{"compound": "RbKAl2I8", "space_group": "R-3", "method": "ML-r2SCAN+rVV10", "average electron effective mass [m₀]": 0.6}
{"compound": "orthorhombic Ca₆Cd₂MgN₆", "space_group": "No. 55", "method": "ML-r²SCAN", "average electron effective mass [m₀]": 0.3}
{"compound": "orthorhombic Al₂CaMgO₈Sn₂", "space_group": "No. 74", "method": "ML-r²SCAN", "average electron effective mass [m₀]": 0.7}
{"compound": "orthorhombic N₂O₁₂RaV₂W₃", "space_group": "No. 62", "method": "ML-r²SCAN", "average electron effective mass [m₀]": 2.1}